Estimates from a network trained on simulations for real and hypothetical materials (not calculations)

compound  symmetry  method  electron effective mass including polaronic renormalisation [m0]
monoclinic CsSbS₂  P2₁/c, No. 14  ML-r2SCAN+rVV10 and r2SCAN  1.6
tetragonal Li₈TiP₄  P4₂mc, No. 105  ML-DFT (r2SCAN)  1.4
monoclinic CsK₃Ga₂H₈  P2, No. 3  ML-DFT (r2SCAN)  2.3
monoclinic Ca₁₂AlGe₈Bi₇Te₂₃As₆  P2₁/c, No. 14  ML-r2SCAN+rVV10 and r2SCAN  0.34